Machine-learning estimates for real and hypothetical materials (not calculations)

When monoclinic C14H16CdN2O6S in C2/c, #15 is calculated with ML-r2SCAN+rVV10, the hole effective mass is 7.3 m0.
We ran ML-HSE on rhombohedral C14H11N5 in R-3c, #167 and found that its estimated band gap is 3.97 eV.
We ran ML-GGA-PBEsol on orthorhombic intermetallic La3Cu7RuAu6 in Pmmm, #47 and found that its room-temperature resistivity is 29.0 μΩ-cm.
We ran ML-r2SCAN+rVV10 on orthorhombic Pd2As (palladium arsenide) in Cmc2_1, #36 and found that its estimated band gap is 0.00 eV.
When Cu incorporated on the Mg sublattice in hexagonal RbMgCl3 (rubidium magnesium chloride) in P6_3/mmc, #194 (at the allowed chemical potentials that minimize its formation energy) is calculated with ML-r2SCAN with HSE06 band edges (remark: further charges may be stable), the formation energy for E_F in the middle of the band gap is 0.49 eV.
When rhombohedral Lu3InO6 (lutetium indium oxide) in R-3, #148 is calculated with ML-r²SCAN (remark: without LO-TO splitting), the highest optical phonon frequency at Γ is 626 1/cm.
We ran ML-r²SCAN on Ca and Pt on each other's sites in Pt2Ca3 in P-6 (charge: 0) and found that its formation energy of a close antisite pair is 3.12 eV.
We ran ML-r²SCAN on Ca10Ge25Pd6Ru9 in Pmmm and found that its bulk modulus B_0 is 107 GPa.
We ran ML-r2SCAN+rVV10 on monoclinic C8H2Cd2N12O in C2/c, #15 and found that its electron effective mass is 5.4 m0.
We ran ML-r²SCAN on a (0001)-oriented surface of hexagonal NaVW2S6 (sodium vanadium tungsten sulfide) in P6_3/mcm, #193 and found that its surface energy is 0.30 J m-2.
We ran ML-r2SCAN+rVV10 with HSE06 band edges on the LaCuO2(01-12) (R-3m)/CuInS2(110) (I-42d) heterojunction and found that its VBO (LaCuO2 relative to CuInS2) is -1.00 eV.
We ran ML-HSE on an O-site vacancy in rhombohedral CaPbAlNbO6 in R3, #146 (remark: further charges may be stable) and found that its (+1/0) level relative to the valence band maximum is 3.35 eV.
When the ZrSiO4(100) (I4_1/amd)/MgPdF6(01-12) (R-3) heterojunction is calculated with ML-r2SCAN+rVV10 with HSE06 band edges, the VBO (ZrSiO4 relative to MgPdF6) is 1.60 eV.
When interstitial Sb in Ag3SbSe3 in Pnma is calculated with ML-HSE (remark: further charges may be stable), the (0/-1) level relative to the valence band maximum is 0.92 eV.
When amorphous Al46Sn36Ba18 oxide is calculated with ML-r2SCAN with HSE06's shift (remark: a learned potential made the glass; this method failed a lab check), the estimated Tauc bandgap E_g is 3.59 eV.
When LaBiW2O9 in Immm is calculated with ML-r²SCAN, the estimated band gap is 3.53 eV.
When hexagonal intermetallic Cu2Sn in P6_3/mmc, #194 is calculated with ML-r²SCAN, the estimated band gap is 0.00 eV.
We ran ML-HSE06, on the structure from r2SCAN+U on BaTiF5 in C2/c and found that its electronic dielectric constant is 2.13.
When the (110) surface of RuIr4 in I4/m is calculated with ML-r²SCAN, the electron work function is 4.83 eV.
We ran ML-r²SCAN on orthorhombic ordered Ba0.5Ca0.5H2 in Pnma, #62 and found that its electron effective mass is 0.81 m0.
When the hexagonal ScBeCF(11-20) surface in P6_3mc, #186 is calculated with ML-r²SCAN, the ionization energy is 4.18 eV.
We ran ML-r2SCAN+rVV10 on a (10-10)-oriented surface of hexagonal In2Nb3S6 (indium niobium sulfide) in P-62m, #189 and found that its surface energy is 0.88 J m-2.
When CdV2(P2O7)2 in P-1 (at 300 K) is calculated with ML-r2SCAN+U, the phonon thermal conductivity of the isotopically pure crystal is 2.00 W m-1 K-1.
When a (010)-oriented surface of monoclinic La3PdC (lanthanum palladium carbide) in C2/m, #12 is calculated with ML-r²SCAN, the energy of fluorine adsorption with the regularized-restored SCAN (r²SCAN) functional is -3.27 eV.
We ran ML-r2SCAN+rVV10 on a-Hf24.1Y6.8Mg3.6Al1.4O64.1 (remark: a learned potential made the glass) and found that its density ρ is 8.07 g/cc.
When monoclinic Ga(OH)2Br·2H2O in C2/c, #15 is calculated with ML-HSE, the electronic dielectric constant is 2.51.
When monoclinic K2Be2Te2S in C2/m, #12 is calculated with ML-r2SCAN+rVV10, the hole effective mass is 0.74 m0.
We ran ML-r2SCAN+rVV10 with HSE06 band edges on a Cr self-interstitial in trigonal AlCrS3 (aluminum chromium sulfide) in P3m1, #156 (at the allowed chemical potentials that minimize its formation energy) (remark: further charges may be stable) and found that its formation energy for E_F in the middle of the band gap is 1.46 eV.
We ran ML-r²SCAN on Ba and Ca on each other's sites in trigonal BaCa2MgSi2O8 in P-3m1, #164 (charge: 0) and found that its formation energy of a close antisite pair is 1.52 eV.
We ran ML-r2SCAN+rVV10 on a-SiSe (atomic ratio Si:Se = 15:85) (remark: a learned potential made the glass) and found that its density ρ is 3.82 g/cc.
We ran ML-r²SCAN on orthorhombic intermetallic SrMg2Ga6 in Immm, #71 and found that its bulk modulus B_0 is 54 GPa.
When the orthorhombic In2Te2Se(010) surface in Imm2, #44 (from the bulk band edges) is calculated with ML-HSE, the ionization energy is 5.97 eV.